# Output of a DFT surrogate for real and hypothetical materials (not first-principles results)

Compound	Space group	Method	Shear modulus [GPa]
FeNi3Ge4	Pm	ML-DFT (r2SCAN)	71
La3CoSn3	C2/m	ML-DFT (r2SCAN)	32.5